Estimated by a model fitted to DFT

silicon, Co_i-K_i complex / ML-HSE06 (remark: shallow levels aren't counted) / transition level for +1/0 relative to the VBM: 1.06 eV
HfO2 in Pca21, vacant Hf site paired with a vacant Hf site / ML-estimated HSE06 (remark: shallow levels aren't counted) / ε(-1/-2) referenced to the valence band edge: 1.69 eV